Rough figures, taken from calculations and perturbed at random.

Here the E$_{bind}$ ((Lu$_{\mathrm{Hf}}$–Si$_{\mathrm{Hf}}$)′ formed from Lu$_{\mathrm{Hf}}$′ + Si$_{\mathrm{Hf}}^{×}$, energy released on pairing) for Lu on Hf's site next to Si on Hf's site in monoclinic HfO2 (P21/c) is given by approximate HSE as about 0.36 eV.
Approximate HSE06 + spin-orbit coupling n-SBH change for the B dopant occupying Si site 7 in the film of an a-Ti$_{0.33}$(Si,Ge)0.67-on-Si$_{0.5}$Ge$_{0.5}$ contact (coordination 4 Ti + 2 Ge + 2 Si, sample 4): about -0.13 eV.
Approximate r²SCAN energy barrier for migration within the (0 0 1) plane for migration of the W interstitial in hexagonal boron nitride (q=+2, unpaired electrons: 2): about 2.0 eV.
The approximate r2SCAN+rVV10 with HSE06 band edges data give the electron barrier from B$_{6}$O into CdCN$_{2}$ for CdCN$_{2}$(01-12)/B$_{6}$O(01-12) as -0.8 eV.
According to approximate r²SCAN, the intergranular segregation free energy for a solid solution of lead in titanium at a temperature of 600 K equals -0.8 eV.
Entry for a complex of a Mg dopant on a Zr site and a Ti dopant on a Zr site in baddeleyite (zirconium dioxide): approximate HSE E$_{bind}$ ((Mg$_{\mathrm{Zr}}$–Ti$_{\mathrm{Zr}}$)′′′ formed from Mg$_{\mathrm{Zr}}$′′ + Ti$_{\mathrm{Zr}}$′, energy released on pairing) = about -0.27 eV.
Note on an interfacial Te_Ge or Te_Si defect in the Si$_{0.5}$Ge$_{0.5}$/Si(111) heterostructure (0.65×10¹⁴ per cm²) (remark: the alloy is an ordered stand-in): dopant energy at the interface relative to that in bulk Si$_{0.5}$Ge$_{0.5}$ with approximate r²SCAN is 0.07 eV.
The donor level (+/0) above E$_{v}$ obtained with approximate PBE0 for Y on Zr's site in ZrSiO4 (I41/amd) is about 0.39 eV.
The entry for S in place of As or P at the interface of In0.5Ga0.5P on GaAs(001) (1.56×10¹⁴ per cm²) records the approximate r²SCAN dopant energy at the interface relative to that in bulk GaAs as about -0.17 eV.
Going by approximate r²SCAN, the transition level (2+/0) above E$_{v}$ for a complex of a Cl dopant on an O site and H in an interstitial position in baddeleyite (zirconium dioxide) should be 2.79 eV.
Note on crystalline Rh$_{3}$Ti on top of ZrO$_{2}$, interfacial oxygen 4.5 nm⁻² (remark: a learned potential made the glass): unrelaxed W$_{sep}$ with approximate r²SCAN is 3.49 J/m².
Density functional theory with approximate r2SCAN (Ansatz, on a learned potential's structure, mesh ang: 44) puts the segregation energy normalised per defect for a Σ13(134) grain boundary in Rh with S in hole 3 at about -2.69 eV.
With exchange and correlation described by approximate r2SCAN with hybrid band edges, after melting in r2SCAN, the electron barrier from GaAs into Al$_{2}$O$_{3}$ for Al$_{2}$O$_{3}$ in contact with GaAs (remark: this method failed its lab check) is 2.50 eV.
